Compound, Space group, Method, Im ε_inter at ħω = 0.5 eV
Zr2MnRu, P4/mmm, ML-DFT (r2SCAN), 59
YInSnIr₂Pt₃, "Cmmm, no. 65", ML-DFT (r2SCAN), 59
CaAu₄Sn, "Amm2, no. 38", ML-DFT (r2SCAN), 82
LaMg7Zn5, I4/mcm, ML-DFT (r2SCAN), 90
Zn₂Pt₂Ge, "C2/c, no. 15", ML-DFT (r2SCAN), 55
zirconium trichloride, "P6₃/mcm, no. 193", ML-r²SCAN+rVV10, 0.5
AlNi₉IrPt₁₁, "I4̄m2, no. 119", ML-DFT (r2SCAN), 130
Nb3Zn39SiPd3, Cm, ML-DFT (r2SCAN), 84
Cu₃Rh₃O₈, "R3̄m, no. 166", ML-DFT (r2SCAN), 23
V2TaY2, P4/mbm, ML-DFT (r2SCAN), 52
Hf₃Au₂Al, "Fd3̄m, no. 227", ML-DFT (r2SCAN), 66
BaY₂InGa₂Cu₂, "P3m1, no. 156", ML-DFT (r2SCAN), 35
ErMnPd₄, "F4̄3m, no. 216", ML-DFT (r2SCAN), 74
Sc₅Ni₄Pd, "P4/mmm, no. 123", ML-DFT (r2SCAN), 22
MgBIn₂, "P4/mmm, no. 123", ML-DFT (r2SCAN), 60
Sr₁₁Ca₆Zn₂Ga₂Ge₆, "Cmmm, no. 65", ML-DFT (r2SCAN), 19